Surrogate-model predictions:

According to ML-DFT (r2SCAN), an amorphous SiO2/HfO2 gate stack with 75% Cs–25% Ce oxide dipole layer (remark: a learned potential made the glass; this method failed a lab check; the HfO2 is largely crystalline) has a ΔV_th of -1.641 V.

At the ML-DFT (r2SCAN) level, paired Cu-on-Cl and Cl-on-Cu antisites in CeClCu6O8 [Fm-3m] (charge: 0) shows a swap energy ΔE_swap for two nearby atoms of 3.22 eV.

At the ML-DFT (r2SCAN) level, Hf2InSbO8 [C2] (at 300 K) shows a lattice thermal conductivity κ_l in the absence of isotopic disorder of 6.3 W/m-K.

According to ML-r2SCAN+rVV10 with HSE06 band edges, GeSe(100) deposited on GaGeTe(0001) has a ΔE_v (GeSe relative to GaGeTe) of -0.18 eV.

According to ML-r2SCAN with HSE06 band edges, a Na vacancy in Ga4LaNaS8 [Fddd] (at the allowed chemical potentials that minimize its formation energy) (remark: further charges may be stable) has a formation energy with the Fermi level at midgap of 0.28 eV.

At the ML-DFT (r2SCAN) level, La4C3 [I-43d] (temperature: 300) shows a mean κ_lat at 300 K with no phonon–isotope scattering (r2SCAN phonon BTE) of 1.87 W/m-K.

At the ML-r2SCAN+rVV10 level, AlAsS3 [Cmc21] (remark: without LO-TO splitting) shows a top zone-centre optical mode of 454 cm-1.

According to ML-r2SCAN+U, CrF10GaRaSn [P-1] (remark: without LO-TO splitting) has a top zone-centre optical mode of 590 cm-1.

According to ML-r2SCAN+rVV10 with HSE06 band edges, R-3m NiBr2(0001) on R-3m Bi2Te3(0001) has a ΔE_v (NiBr2 relative to Bi2Te3) of -1.79 eV.

At the ML-r2SCAN with HSE06 band edges level, the diamond(001)–Rh2P interface (remark: this method failed a lab check) shows an n-type Schottky barrier of 4.50 eV.

At the ML-r2SCAN+rVV10 level, AuNaTe4Ti2(100) surface [C2/m] shows a surface energy γ of 0.42 J m-2.

At the ML-r2SCAN+rVV10 level, Bi2SSe2 [Pnma] shows an electron effective mass m* of 0.39 m₀.

At the ML-r2SCAN+rVV10 with HSE06 band edges level, a Sn-on-S antisite defect in PdS3Sn [C2/m] (remark: further charges may be stable) shows a (0/−1) level relative to the valence band maximum of 1.47 eV.

According to ML-DFT (r2SCAN), the Ge(111)–MgIn interface has an energy per unit interface area of 0.40 J m-2.

According to ML-DFT (r2SCAN), Ba3Be on amorphous ZrO2 (remark: a learned potential made the glass; this method failed a lab check) has an effective metal work function of 3.55 eV.

According to ML-DFT (r2SCAN), La6NS3Sc2Te3 [R-3m] has a bulk elastic modulus of 75 GPa.

According to ML-DFT (r2SCAN), Ba2MgO6Pd3(111) surface [Fmmm] (from the bulk band edges) has a VBM depth below vacuum of 4.53 eV.

According to ML-r2SCAN+rVV10, BF7Sn2(001) surface [Pnma] (from the bulk band edges) has a VBM depth below vacuum of 7.23 eV.

According to ML-r2SCAN+rVV10 with HSE06 band edges, the ZrGe2(010)/t-ZrO2(100) interface (remark: this method failed a lab check) has an n-type Schottky barrier of 1.13 eV.

According to ML-r2SCAN+rVV10, Pa-3 SrN2O6(110) on R3m Sb2TeSe2(0001) (remark: this method failed a lab check) has a work of interfacial separation of 0.17 J m-2.

At the ML-r2SCAN+rVV10 level, BaO3Ti(001) surface [C2221] shows a surface energy γ of 1.26 J m-2.

According to ML-HSE06 + spin-orbit coupling, In0.6875Al0.3125P/CdSe on GaAs(001) (remark: this method failed a lab check) has a ΔE_c (CdSe relative to In0.6875Al0.3125P) of -0.91 eV.

At the ML-DFT (r2SCAN) level, Ru2ZrSn [Fm-3m] shows a plasma energy ħω_p of 0.85 eV.

At the ML-r2SCAN with HSE06 band edges level, F vacancy in CsPbF3 [Ima2] (remark: further charges may be stable) shows a (+1/0) level relative to the valence band maximum of 2.88 eV.

At the ML-r2SCAN with HSE06 band edges level, C on N's site in As3N5 [C2/c] (remark: further charges may be stable) shows a (+1/0) level relative to the valence band maximum of 0.46 eV.

According to ML-DFT (r2SCAN), Fe3Mg2Pd [P63/mmc] has a G of 50 GPa.

At the ML-DFT (r2SCAN) level, RbLiCoMnSe3 [C2/m] (at 300 K) shows a lattice thermal conductivity κ_l in the absence of isotopic disorder of 1.18 W/m-K.

At the ML-r2SCAN+rVV10 level, LiBaNpSe3 [Cmcm] (at 300 K) shows a lattice thermal conductivity κ_l in the absence of isotopic disorder of 2.52 W/m-K.

According to an ML model of a dielectric-dependent hybrid + spin-orbit coupling, the interface of KNbO3 with CaZrO3 grown on K0.5Ag0.5NbO3(001) (remark: this method failed a lab check) has a ΔE_v (KNbO3 relative to CaZrO3) of 0.44 eV.

According to ML-DFT (r2SCAN), Cu4RhZr(110) surface [F-43m] has an adsorption energy E_ads of O at the r2SCAN level of -1.47 eV.

According to ML-DFT (r2SCAN), RbAl6Fe3Si3Os [Pmm2] has a G of 41.9 GPa.

According to ML-r2SCAN+D3, melt-quenched amorphous Ga0.17B0.19Se0.46S0.18 (remark: a learned potential made the glass) has a formation energy of -0.53 eV per atom.